Sb2AsSeF13 (space group P2_1/c) by ML-DFT-r2SCAN -> ε_∞ (r2SCAN) 2.19
RbDySe2 (rubidium dysprosium selenide) (space group R-3m) by ML-DFT-HSE06 -> ε_∞ 4.85
LiGdOSe (space group P4/nmm) by ML-r2SCANh -> ε_∞ 5.06
NiIn2GeO6 (space group Pc) by ML-DFT-HSE06 -> ε_∞ 4.23
Cu3PSe2S2 (space group C2) by ML-DFT-r2SCAN -> ε_∞ (r2SCAN) 11.0
CaGaB2O5(OH) (space group Pmc2_1) by ML-DFT-r2SCAN -> ε_∞ (r2SCAN) 2.94
NbSnGe2BiO10 (space group P-31c) by ML-DFT-HSE06 -> ε_∞ 4.54
SrLi4HfF10 (strontium lithium hafnium fluoride) (space group Imm2) by ML-DFT-r2SCAN -> ε_∞ (r2SCAN) 2.15
Sr6CuNi4O15 (strontium copper nickel oxide) (space group C2) by ML-DFT-r2SCAN -> ε_∞ (r2SCAN) 6.03
BiMgTaO5 (bismuth magnesium tantalum oxide) (space group Pbca) by ML-DFT-HSE06 -> ε_∞ 4.37
ZnInPb3F9 (zinc indium lead fluoride) (space group C2/m) by ML-DFT-HSE06 -> ε_∞ 3.27
SrFeCr2O8 (space group C2/m) by ML-r2SCAN+U and HSE06 -> ε_∞ 4.58
CaCu2Bi4Te3S6 (space group P2_1) by ML-DFT-r2SCAN -> ε_∞ (r2SCAN) 15.1
Cu7TbAl8O16 (copper terbium aluminum oxide) (space group P-6m2) by ML-DFT-r2SCAN -> ε_∞ (r2SCAN) 4.97
C3S (space group P-1) by ML-DFT-HSE06 -> ε_∞ 2.91
ceric oxide (space group P4_2/mnm) by ML-DFT-r2SCAN -> ε_∞ 5.94
K3Re3PdO13 (potassium rhenium palladium oxide) (space group P-1) by ML-DFT-HSE06 -> ε_∞ 2.73
Cs4Ti3SiB4O16 (space group I-42m) by ML-DFT-r2SCAN -> ε_∞ 3.16
Ni15Sn4O24 (space group P-3m1) by ML-r2SCAN+U and HSE06 -> ε_∞ 4.54
FrCs2Li9O6 (space group P21) by ML-DFT-r2SCAN -> ε_∞ (r2SCAN) 3.21
PbCuBSe3 (space group P2_1) by ML-DFT-HSE06 -> ε_∞ 8.2
MnGaSbO6 (space group P42nm) by ML-HSE06, on the structure from r2SCAN+U -> ε_∞ 5.14
Sr14Ca3Al7CdBi7O39 (space group P-1) by ML-DFT-HSE06 -> ε_∞ 3.90
Sc9Mn3Al3Se7S14 (space group Pnma) by ML-r2SCAN and HSE06 -> ε_∞ 6.53
CaMnGeO4 (space group P21/c) by ML-DFT-HSE06 -> ε_∞ 3.18
HoInO3 (holmium indium oxide) (space group P-1) by ML-DFT-HSE06 -> ε_∞ 3.87
Mn2P2Se6 (space group P2/c) by ML-DFT-HSE06 -> ε_∞ 6.65
CsPu2O6 (cesium plutonium oxide) (space group P-1) by ML-DFT-HSE06 -> ε_∞ 4.38
lithium metahafnate (space group C2/c) by ML-DFT-HSE06 -> ε_∞ 3.55
Cs3TmS3 (cesium thulium sulfide) (space group C2/m) by ML-DFT-r2SCAN -> ε_∞ (r2SCAN) 3.41
Sr7Si3PbSe2S12 (space group I2_12_12_1) by ML-DFT-HSE06 -> ε_∞ 5.08
AlCd2Si2As3P2 (space group R-3m) by ML-r2SCANh -> ε_∞ 10.1